Crystal & Method & Estimated first layer's gap [eV] \\
\hline
Al0.125Ga0.875As0.4375Sb0.5625/InP interface grown on InP(001) & ML-HSE06 + SOC & 0.86 \\
In0.1875Ga0.8125As0.5625P0.4375/InAs interface grown on GaAs(001) & ML-HSE06 + SOC & 1.50 \\
Ga0.5625In0.4375P/Al0.1875Ga0.8125As0.625P0.375 interface grown on GaAs(110) & ML-HSE06 + SOC & 1.97 \\
Al0.3125In0.6875P/MgS interface grown on In0.875Al0.125P(001) & ML-HSE06 + SOC & 1.98 \\
In0.875Ga0.125As0.5Sb0.5/Al0.0625In0.9375As interface grown on GaSb(001) & ML-HSE06 + SOC & 0.135 \\
Ga0.375In0.625As/In0.3125Al0.1875Ga0.5As interface grown on In0.625Al0.375As(001) & ML-HSE06 + SOC & 0.488 \\
Ga0.1875Al0.8125As/Ga0.8125Al0.1875As interface grown on GaAs(110) & ML-HSE06 + SOC & 1.97 \\
Ga0.3125In0.6875Sb/InP interface grown on In0.81Al0.19As(001) & ML-HSE06 + SOC & 0.176 \\